Estimates, from a fitted model

Columns: ML-estimated fundamental gap [electron volts]; ML-estimated modulus of rigidity [GPa]; ML-estimated highest phonon frequency ω_max [THz]; ML-estimated thermal conductivity [W/(m K)]
Rb6CsYZnTe6: 2.49, 7.7, 5.46, 0.500
SrK2Ag4Te4: 1.55, 12.6, 4.77, 0.460
Cs4Zr2CrCl15: 3.02, 8.1, 10.7, 0.56
CaYb2Se4: 1.91, 24.7, 6.21, 1.61
Pca21 FeGeSe: 0.47, 50.0, 9.31, 4.75
Al0.05Ga0.95P: 2.27, 54, 12.2, 36.1
Cu2Sb0.6Si0.4S3: 1.54, 28.5, 14.8, 1.15
AgAl0.99In0.01Te2: 2.20, 17.0, 9.50, 1.15
Sm2ZrS5: 1.65, 43.2, 10.9, 1.44
ErAs2GdO8: 5.47, 55, 26.8, 6.5
Ba6Te5O (C2/m, #12): 2.77, 17.1, 6.53, 1.57
NaZnP0.71As0.29: 1.57, 27.5, 8.99, 2.18
AlRhO3 (Pnma, #62): 2.41, 122, 22.1, 11.3
Tb3GaCuS7: 2.36, 35.2, 12.3, 1.15
Ba3MgZrPtO8: 2.93, 70, 20.7, 2.15
Mg2Ga1.8Al0.2S5: 3.61, 26.2, 15.1, 2.88
RbSr2Ta3O10: 3.76, 64, 26.7, 1.91
LiLa2YSe5: 1.83, 29.1, 8.56, 0.92
CsGaSe1.88S0.12 (C2/c, #15): 2.72, 8.9, 10.0, 0.75
Ba2NdTaO6: 4.36, 59, 23.9, 1.98
CdS0.43Te0.57: 1.55, 16.0, 8.50, 2.46
SnZr0.22Ti0.78Se3: 0.69, 18.9, 8.70, 0.78
Tl2CuSnSe4: 0.91, 13.9, 6.93, 0.489
RbNd3S5: 2.47, 26.6, 9.45, 1.22